* MgCMn2 in P4/mmm, (101) surface: ML-DFT (r2SCAN) vacuum work function 3.7 eV
* N7 Sc2 Zr6 in #225: ML-DFT (r2SCAN) plasma frequency 4.5 eV
* Be5 Hg2 S9 Zn2 in #1: ML-r2SCAN+rVV10 formation enthalpy -0.9 eV/atom
* Mo host with O solute at T = 800 K: ML-DFT (r2SCAN) intergranular segregation free energy -2.6 eV
* Cd3 Se2 Te1 in #46: ML-r2SCAN+rVV10 effective hole mass 0.6 m_0
* 1L PtSe2/VSe2 interface: ML-r2SCAN+rVV10 with HSE06 band edges (remark: this method failed a lab check) electron Schottky barrier 1.0 eV
* a-(TiO2)0.734(Ga2O3)0.266: ML-r2SCAN+rVV10 (remark: a learned potential made the glass) mass per unit volume 4.4 g cm⁻³
* BaInF5 in Pbcm, (010) surface: ML-DFT (r2SCAN) ionization energy 8.4 eV
* O6 Sr2 Ti1 V1 in #139: ML-hybrid DFT (HSE06) predicted VBM–CBM gap 2.0 eV
* amorphous Se17Al18S65: ML-r2SCAN+D3 (remark: a learned potential made the glass) predicted gap without tail states 1.8 eV
* P2 Rb1 Sr1 Ti1 in #44: ML-DFT (r2SCAN) formation enthalpy -1.0 eV/atom
* SrPtAs in P213, neutral Pt vacancy, Pt-rich: ML-r2SCAN+rVV10 ΔE_f 1.6 eV
* lanthanum orthotantalate (LaTaO4) in #13: ML-hybrid DFT (HSE06) optical permittivity ε_opt 4.1
* Be7 Li1 N5 in #194, missing N atom (v(N)): ML-DD-RSH-CAM (remark: further charges may be stable) charge-state transition level (+/0) referenced to the VBM 4.3 eV
* YSb/O-terminated diamond(110): ML-r2SCAN with HSE06 band edges (remark: this method failed a lab check) electron Schottky barrier 3.3 eV
* amorphous As59Sc23Y18 oxide: ML-hybrid DFT (HSE06) (remark: a learned potential made the glass) predicted energy gap including band tails 4.9 eV